Estimates, from a fitted model

Columns: ML-estimated energy gap [electron volts]; ML-estimated formation enthalpy per atom [eV/atom]; ML-estimated static dielectric constant ε(0); ML-estimated atomic volume Ω [Å³]
Tl4Ge5O12 (C2/c, No. 15), 3.47 -1.6 12.5 16.64
Cs0.03K2.97AsSe3, 2.28 -1.1 7.7 32.7
Ba2As1.7Bi0.3Se5, 1.33 -1.1 22.8 29.6
SrLiZr2F11, 8.51 -4.0 8.0 13.30
Na4NbSe4, 2.19 -1.2 8.3 26.5
YHoP2O8, 8.11 -3.4 8.4 12.02
CsCa0.98Tm0.02Br1.73I1.27, 5.72 -2.1 7.3 40.1
CuInS0.1Se1.9, 0.99 -0.53 12.2 24.1
SrCdSnS4, 2.63 -1.1 10.5 25.8
Sn2.94Si0.06N4, 1.77 -0.01 17.3 12.85
K3Ga3Sn7Se20, 1.96 -0.68 12.0 29.1
Dy0.3Ho0.7Br3, 4.82 -2.2 7.2 34.0
KTiS6, 1.60 -1.0 10.9 22.9
Cd4B2I3, 2.44 -0.22 10.6 26.4
Cs0.4K0.6Ge5BO12, 4.79 -2.1 8.1 13.37
K0.98Ga0.02SrTaS4, 2.76 -1.6 11.1 27.0
In0.99Ga0.01Ag1.75Sb5.75Se11, 0.95 -0.27 63 26.2
Ga2SiGeS6, 2.83 -0.76 10.9 22.1
Cs3PW3S13, 2.07 -0.8 8.7 27.9
In2Se3AuBr, 1.70 -0.55 12.5 28.1
NdBr0.92F0.08O, 4.90 -3.3 13.7 19.91
Rb2Zn2.85Cd0.15S4, 3.63 -1.2 9.1 24.2
BaCu2SiS4, 3.16 -1.1 9.5 20.9
Br6Na3Ti, 1.84 -1.7 6.9 28.5
RuCS0.02O2.98, 2.25 -1.1 7.6 10.05
SrHf0.77Ti0.23O3, 4.02 -3.6 42.0 13.23
Na6Cu0.2Zn0.8Se4, 2.61 -1.2 8.2 24.7
Al0.9Ga0.1N, 5.67 -1.6 9.3 10.56
Lu0.3Sm0.7VO4, 3.59 -3.2 11.5 13.71
TiSn0.9Eu0.1O3, 1.83 -2.6 39.6 15.04
K6Cu(WO5)2, 2.47 -2.1 8.6 16.98
Ti0.3756Sn0.5634P0.089O1.972, 3.51 -2.5 29.6 11.73